crystal; symmetry; case; theory; remark; result
Aea2 Si2CN4(100) on I-42d CuPN2(100); -; -; ML-r2SCAN+rVV10 with HSE06 band edges; -; valence offset (film less substrate) -1.22 eV
tetragonal TlRh2S2; I4/mmm; -; ML-DFT (r2SCAN); -; shear modulus 26.8 GPa
monoclinic Ru2ZrCu3(100); P21/m; -; an ML model of the study of adsorption in HSE06+D4 (starting from r2SCAN+rVV10's structures); -; adsorption energy of O by HSE06+D4 -0.67 eV
hexagonal InAlO3(10-12); P63/mmc; -; ML-DFT (r2SCAN); -; surface energy 1.56 J/m2
1L WS2 in contact with IrTe2; -; -; ML-r2SCAN+rVV10; -; unrelaxed work of separation 0.30 J/m²
a-Zn0.74Ga0.26O1.13; -; -; ML-r2SCAN+rVV10; a learned potential made the glass; density 5.38 g/cm³
trigonal TlSiS3(10-11); P-31m; -; ML-RPBE; -; adsorption energy of CH3 by RPBE 1.20 eV
TiN(001) on Ta-ended TaB2(0001) (aluminium diboride structure); -; -; ML-r2SCAN+rVV10; this method failed a lab check; work of separation 3.08 J/m²
PdIn3; Cmcm; -; ML-DFT (r2SCAN); -; predicted band gap 0.00 eV
InP (001)–Au2Pb interface; -; -; ML-DFT (r2SCAN); -; interface energy 0.41 J/m²
hexagonal Mg2In; P-62c; In and Mg on each other's sites, charge: 0; ML-DFT (r2SCAN); -; energy to exchange two nearby atoms 0.53 eV
crystalline Ta3NbN4 gate on a-Al2O3, with 7 interfacial O atoms per nm²; -; -; ML-DFT (r2SCAN); "a learned potential made the glass; this method failed a lab check"; effective work function 5.80 eV
a-SiO2/(Zr,Fe)Ox/a-HfO2 (Zr:Fe = 75:25 in the interlayer); -; -; ML-DFT (r2SCAN); "a learned potential made the glass; this method failed a lab check; the HfO2 is largely crystalline"; threshold shift -0.151 V
orthorhombic Hf2SnAs3; Aea2; -; ML-r2SCAN+rVV10; -; energy of formation -0.77 eV/atom
junction between Pb0.5Sr0.5SnO3 and PbHfO3 grown on SrTiO3(001); -; -; an ML model of a dielectric-dependent hybrid + spin-orbit coupling; this method failed a lab check; hole barrier from the first layer into the second -0.18 eV
Na15Ge2Sb3O19; P2/c; -; ML-DFT (r2SCAN); -; electronic permittivity 2.90
1L MoSSe (Se side down) in contact with In (101); -; -; ML-r2SCAN+rVV10 with HSE06 band edges; this method failed a lab check; electron barrier 0.55 eV
CaIn2Bi; I-4m2; -; ML-r2SCAN+rVV10; -; bulk modulus 42.4 GPa
triclinic Ca2OSe; P-1; Mg at the Ca position; ML-hybrid DFT (HSE06); further charges may be stable; transition level above valence band (0/-1) 3.66 eV
monoclinic Rb2NaBP2; C2/m; -; ML-hybrid DFT (HSE06); -; predicted band gap 2.57 eV
rhombohedral Ca2O(CN2); R-3m; N vacancy defect; ML-hybrid DFT (HSE06); further charges may be stable; transition level above valence band (+1/0) 4.21 eV
monoclinic SrHf2F10; C2/c; F and Sr on each other's sites, charge: 0; ML-DFT (r2SCAN); -; energy to exchange two nearby atoms 4.77 eV
monoclinic FeGaP2O8; C2/m; -; ML-r2SCAN+U; -; energy of formation -2.28 eV/atom
orthorhombic Sc3Mn3P2S16; Fmm2; -; ML-r2SCAN+rVV10; -; mean electron mass 2.45 m_e
HgGaI4; P-1; -; ML-r2SCAN+rVV10; -; hole mass 1.95 m_e
cubic Be4P6N12Te(110); I-43m; from the bulk band edges; ML-DFT (r2SCAN); -; ionization energy 7.33 eV
NiBi2 on α-Ga2O3(0001); -; -; ML-r2SCAN with HSE06 band edges; this method failed a lab check; electron barrier 1.46 eV
Tl5Br2F3; C2/m; -; ML-r2SCAN+rVV10; -; bulk modulus 21.9 GPa
a-C0.65H0.2Si0.1O0.05 (2.503 g/cm3); -; -; ML-r2SCAN+rVV10; a learned potential made the glass; formation energy 0.13 eV/atom
orthorhombic TaFe2B(130); Cmcm; -; ML-DFT (r2SCAN); -; work function 4.65 eV
a-In0.66Mg0.19Ga0.1W0.05O1.48; -; -; ML-r2SCAN+rVV10; a learned potential made the glass; formation energy -2.02 eV/atom
amorphous silicon titanium boron oxynitride (Si0.83Ti0.12B0.05O0.439N1.024); -; -; ML-r2SCAN+rVV10; a learned potential made the glass; formation energy -1.62 eV/atom